1. V5Si in Cmmm, silicon–vanadium anti-site defect pair, charge: 0: ML-DFT-r2SCAN formation energy of a close antisite pair 0.1 eV
2. Zn2In2O5 in Ima2, Zn–In exchange defect, charge: 0: ML-DFT-r2SCAN formation energy of a close antisite pair 0.4 eV
3. lithium niobite (LiNbO2) in P6_3/mmc, Li–Nb exchange defect, charge: 0: ML-DFT-r2SCAN formation energy of a close antisite pair 5.1 eV
4. Ta4ON3 in Pm-3m, N–O exchange defect, charge: 0: ML-DFT-r2SCAN formation energy of a close antisite pair -0.6 eV
5. Sr2CaUO6 in Fm-3m, Sr and Ca on each other's sites, charge: 0: ML-DFT-r2SCAN formation energy of a close antisite pair 0.7 eV
6. Zr2Al in P63/mmc, Al and Zr on each other's sites, charge: 0: ML-DFT-r2SCAN formation energy of a close antisite pair 1.5 eV
7. SrYAl4 in P-3m1, Al–Sr exchange defect, charge: 0: ML-DFT-r2SCAN formation energy of a close antisite pair 2.8 eV
8. Mn2Ta2O7 in C2/m, Ta–Mn exchange defect, charge: 0: ML-r²SCAN+U formation energy of a close antisite pair 2.0 eV
9. Zr5Si2Te in Pca2_1, Te–Zr exchange defect, charge: 0: ML-DFT-r2SCAN formation energy of a close antisite pair 3.4 eV
10. InSiTaO6 in P4_2nm, In–Ta exchange defect, charge: 0: ML-DFT-r2SCAN formation energy of a close antisite pair 0.6 eV
11. pentaniobium trisilicide (Nb5Si3) in I4/mcm, Si–Nb exchange defect, charge: 0: ML-DFT-r2SCAN formation energy of a close antisite pair 4.1 eV
12. SnZrO2 in C2/m, Sn–Zr exchange defect, charge: 0: ML-r²SCAN+U formation energy of a close antisite pair 3.2 eV
13. Ba2SrRuO6 in Fm-3m, Sr–Ba exchange defect, charge: 0: ML-DFT-r2SCAN formation energy of a close antisite pair 0.5 eV
14. Mn4Au11 in P-1, Au–Mn exchange defect, charge: 0: ML-DFT-r2SCAN formation energy of a close antisite pair 0.1 eV
15. La3Tm5Te11Se in P-1, Te–Se exchange defect, charge: 0: ML-DFT-r2SCAN formation energy of a close antisite pair 0.0 eV
16. ZrPdCuAl in F-43m, Pd–Zr exchange defect, charge: 0: ML-DFT-r2SCAN formation energy of a close antisite pair 1.4 eV